Properties predicted by machine learning for known or invented materials (not simulated directly):

Q: What does ML-r²SCAN+rVV10 give for monolayer WSi2N4 on HfN(100)?
A: The rigid work of separation is 0.70 J/m^2.

Q: What does ML-r²SCAN+rVV10 give for monolayer WSe2 supported on Sc(0001)?
A: The rigid work of separation is 1.82 J/m^2.

Task: estimate the ML-r²SCAN+rVV10 result for monolayer PtS2 supported on TaS2.
Answer: rigid work of separation 0.29 J/m^2

Task: estimate the ML-r²SCAN+rVV10 result for monolayer PtTe2 supported on V(110).
Answer: rigid work of separation 2.19 J/m^2

Q: What does ML-r²SCAN+rVV10 give for monolayer GaTe supported on Zn(0001)?
A: The rigid work of separation is 0.35 J/m^2.

Q: What does ML-r²SCAN+rVV10 give for monolayer MoSi2N4 supported on Cu(100)?
A: The rigid work of separation is 0.50 J/m^2.

Task: estimate the ML-r²SCAN+rVV10 result for monolayer Bi2Te3 supported on Sn(100).
Answer: rigid work of separation 0.40 J/m^2

Q: What does ML-r²SCAN+rVV10 give for monolayer SnS2 supported on IrO2(110)?
A: The rigid work of separation is 0.40 J/m^2.

Task: estimate the ML-r²SCAN+rVV10 result for monolayer PdSe2 on TaN(110).
Answer: rigid work of separation 4.66 J/m^2

Task: estimate the ML-r²SCAN+rVV10 result for monolayer antimonene supported on Ir(110).
Answer: rigid work of separation 3.72 J/m^2

Q: What does ML-r²SCAN+rVV10 give for monolayer phosphorene supported on AuIn2(111)?
A: The rigid work of separation is 0.59 J/m^2.

Q: What does ML-r²SCAN+rVV10 give for monolayer Sb2Te3 supported on Ni(100)?
A: The rigid work of separation is 2.68 J/m^2.

Task: estimate the ML-r²SCAN+rVV10 result for monolayer PtSe2 supported on ZrC(100).
Answer: rigid work of separation 0.78 J/m^2

Q: What does ML-r²SCAN+rVV10 give for monolayer PdS2 supported on Bi(01-12)?
A: The rigid work of separation is 0.37 J/m^2.

Task: estimate the ML-r²SCAN+rVV10 result for monolayer WSe2 supported on Cu(111).
Answer: rigid work of separation 0.78 J/m^2

Q: What does ML-r²SCAN+rVV10 give for monolayer h-BN on Ru(0001)?
A: The rigid work of separation is 0.46 J/m^2.

Q: What does ML-r²SCAN+rVV10 give for monolayer antimonene supported on Au(111)?
A: The rigid work of separation is 0.95 J/m^2.

Task: estimate the ML-r²SCAN+rVV10 result for monolayer HfSe2 on Ta2Se.
Answer: rigid work of separation 0.38 J/m^2

Q: What does ML-r²SCAN+rVV10 give for monolayer BiOCl supported on Cu(111)?
A: The rigid work of separation is 0.41 J/m^2.

Task: estimate the ML-r²SCAN+rVV10 result for monolayer ZrSe2 supported on Ag(111).
Answer: rigid work of separation 0.84 J/m^2

Q: What does ML-r²SCAN+rVV10 give for monolayer BiOBr supported on Nb2CS2?
A: The rigid work of separation is 0.25 J/m^2.

Task: estimate the ML-r²SCAN+rVV10 result for monolayer α-In2Se3 (tetrahedral In down) supported on Zn(10-10).
Answer: rigid work of separation 0.31 J/m^2

Q: What does ML-r²SCAN+rVV10 give for monolayer ZrNCl supported on ZrTe2?
A: The rigid work of separation is 0.21 J/m^2.

Q: What does ML-r²SCAN+rVV10 give for monolayer SnSe supported on NbN(100)?
A: The rigid work of separation is 1.52 J/m^2.